crystal	symmetry	system	method	remark	(−/0) level relative to the valence band maximum [eV]
Bi2BaO4	C2/m	Pb_Bi defect	ML-DFT-HSE06	further charges may be stable	1.06
Na2ZnSi5O12	P2/c	O vacancy	ML-DFT-HSE06	further charges may be stable	5.77
Ga2Zn5Al3Te5As5	R3m	Vac_Al defect	ML-r²SCAN with HSE06 band edges	further charges may be stable	0.14
calcium difluoride	Pnma	Li_Ca defect	ML-r²SCAN with HSE06 band edges	further charges may be stable	2.31
lanthanum(III) fluoride	I-42m	Vac_F defect	ML-r²SCAN with HSE06 band edges	further charges may be stable	8.10
MgCa3O4	Cmmm	Li_Mg defect	ML-r²SCAN with HSE06 band edges	further charges may be stable	0.82
K3CO3F	R-3c	Sr_K defect	ML-DD-RSH-CAM	further charges may be stable	8.67
α-calcium silicon nitride	-	Mn_Ca defect	ML-r²SCAN with HSE06 band edges	further charges may be stable	3.59
Ca4SrP8	C2/m	C_P defect	ML-DFT-HSE06	further charges may be stable	0.68
SnCdCu2Se3S	Cm	Ga_Sn defect	ML-r²SCAN with HSE06 band edges	further charges may be stable	0.02
TiSe2O6	P21/c	Nb_Ti defect	ML-DD-RSH-CAM	further charges may be stable	4.53
AlBa2SiP	P21/m	O_P defect	ML-DFT-HSE06	further charges may be stable	0.72
Ga4HgAs4Se	R3m	Mg_Ga defect	ML-r²SCAN+rVV10 with HSE06 band edges	further charges may be stable	0.00
AlInSb2	P-4m2	Zn_In defect	ML-r²SCAN+rVV10 with HSE06 band edges	further charges may be stable	0.01
AlGaSr2Se5	Cmc21	Fe_Ga defect	ML-DFT-HSE06	further charges may be stable	1.05
MgSr2BaSi2O8	P-3m1	K_Ba defect	ML-r²SCAN with HSE06 band edges	further charges may be stable	1.29